Surrogate-model predictions

compound & space group & case & method & remark & result \\
\hline
monoclinic HfO$_{2}$ & - & $\mathrm{B_{Hf}}$-$\mathrm{C_{O}}$ & estimated hybrid DFT (HSE06) & shallow levels aren't counted & (5+/3+) level relative to the valence band maximum 2.02 eV \\
SiC & P63mc & F migration by the vacancy mechanism, 4H, on C's site, paired with a vacancy of C, charge -1 & ML-estimated DFT (r2SCAN) & - & migration barrier 3.7 eV \\
wurtzite GaN & P63mc & Be on Ga's site next to interstitial Ni & ML-estimated hybrid DFT (HSE06) & - & pair binding energy (($\mathrm{Be_{Ga}}$–$\mathrm{Ni_{i}}$)$^{1-}$ from $\mathrm{Be_{Ga}}^{1-}$ + $\mathrm{Ni_{i}}^{0}$, positive if bound) 0.61 eV \\
beta-Ga2O3 & C2/m & Ni on Ga's site next to interstitial Cl & estimated hybrid DFT (HSE06) & - & pair binding energy (($\mathrm{Ni_{Ga}}$–$\mathrm{Cl_{i}}$)$^{0}$ from $\mathrm{Ni_{Ga}}^{1-}$ + $\mathrm{Cl_{i}}^{1+}$, positive if bound) 1.03 eV \\